Estimated by a model fitted to DFT

hexagonal La2O3 in P-3m1, Si on La's site next to interstitial Cl / ML-HSE06 / binding energy (positive if they attract) (Si_La(+1) + Cl_i(+1) → Si_La–Cl_i(+2)): 0.5 eV
diamond cubic Si, antimony–lithium complex (Sb_Si–Liᵢ) / estimated HSE06 (remark: shallow levels aren't counted) / transition level above valence band (+2/0): 0.99 eV
monoclinic HfO₂, molybdenum–oxygen complex (Mo_Hf–Oᵢ) / surrogate HSE06 (remark: shallow levels aren't counted) / transition level above valence band (+3/+2): 0.43 eV
tetragonal TiSrO₃, calcium–molybdenum complex (Ca_Sr–Mo_Sr) / ML-predicted HSE06 / binding energy (positive if they attract) (Ca_Sr(0) + Mo_Sr(-1) → Ca_Sr–Mo_Sr(-1)): -0.11 eV
sapphire (Al₂O₃), zinc–beryllium complex (Zn_Al–Beᵢ) / surrogate HSE06 / binding energy (positive if they attract) (Zn_Al(0) + Be_i(+2) → Zn_Al–Be_i(+2)): 0.42 eV
anatase TiO₂, tellurium–hydrogen complex (Te_O–Hᵢ) / ML-predicted HSE06 (remark: shallow levels aren't counted) / transition level above valence band (+3/+1): 1.94 eV
fluorite CaF₂, arsenic–yttrium complex (As_Ca–Y_Ca) / ML-predicted HSE06 / binding energy (positive if they attract) (As_Ca(-1) + Y_Ca(+1) → As_Ca–Y_Ca(0)): 0.6 eV
cubic diamond (C), nitrogen–manganese complex (N_C–Mnᵢ) / surrogate HSE06 (remark: shallow levels aren't counted) / transition level above valence band (+2/+1): 1.04 eV
2H-MoS₂, tellurium–titanium complex (Te_S–Ti_Mo) / ML-estimated HSE06 / binding energy (positive if they attract) (between neutral defects): 0.36 eV
monoclinic ZrO₂, chromium–fluorine complex (Crᵢ–Fᵢ) / ML-estimated HSE06 / binding energy (positive if they attract) (Cr_i(+2) + F_i(-1) → Cr_i–F_i(+1)): 0.76 eV
bixbyite In₂O₃ in #206, sulfur–oxygen complex (S_O–Oᵢ) / ML-HSE06 (remark: shallow levels aren't counted) / transition level above valence band (+5/+2): 0.91 eV
tetragonal HfSiO₄ in #141, chlorine–cobalt complex (Cl_O–Coᵢ) / ML-estimated HSE06 / binding energy (positive if they attract) (Cl_O(-1) + Co_i(-1) → Cl_O–Co_i(-2)): 0.29 eV
hexagonal SiC in #186, migration of the Ta_C–v_C pair, 4H, charge state +1 / estimated HSE06 / migration barrier: 5.88 eV
rutile GeO2 in P42/mnm, Cl on O's site next to interstitial Cr / ML-estimated HSE06 (remark: shallow levels aren't counted) / transition level above valence band (+4/+3): 0.91 eV
wurtzite GaN, gallium–tungsten complex (Ga_N–W_Ga) / ML-predicted HSE06 / binding energy (positive if they attract) (between neutral defects): 3.15 eV
β-Ga₂O₃ in #12, lanthanum–tin complex (La_Ga–Sn_Ga) / ML-estimated HSE06 / binding energy (positive if they attract) (La_Ga(+1) + Sn_Ga(+1) → La_Ga–Sn_Ga(+2)): -0.24 eV
zinc-blende GaSb in #216, carbon–oxygen complex (C_Ga–O_Sb) / ML-predicted HSE06 (remark: shallow levels aren't counted) / transition level below conduction band (0/-1): 0.08 eV
alpha-quartz SiO2 in P3221, N on O's site next to Sr on Si's site / estimated HSE06 (remark: shallow levels aren't counted) / transition level above valence band (0/-1): 3.07 eV
rhombohedral AlLaO₃, silver–hafnium complex (Ag_La–Hf_La) / ML-predicted HSE06 (remark: shallow levels aren't counted) / transition level below conduction band (-1/-2): 0.21 eV
wurtzite AlN in P63mc, Nb on Al's site next to Sn on Al's site / ML-HSE06 / binding energy (positive if they attract) (Nb_Al(+1) + Sn_Al(+1) → Nb_Al–Sn_Al(+2)): -0.41 eV
h-BN in #194, carbon–phosphorus complex (C_B–P_B) / surrogate HSE06 (remark: shallow levels aren't counted) / transition level above valence band (+3/+2): 1.36 eV
cubic ZnS, silicon–yttrium complex (Si_Zn–Y_Zn) / surrogate HSE06 / binding energy (positive if they attract) (Si_Zn(+2) + Y_Zn(+1) → Si_Zn–Y_Zn(+3)): -0.63 eV
zinc-blende GaP in F-43m, N on P's site next to Ta on Ga's site / ML-estimated HSE06 (remark: shallow levels aren't counted) / transition level below conduction band (0/-1): 0.09 eV
SnO in P4/nmm, C migration by the interstitial mechanism, tetragonal, charge 0 / ML-predicted HSE06 / migration barrier: 1.47 eV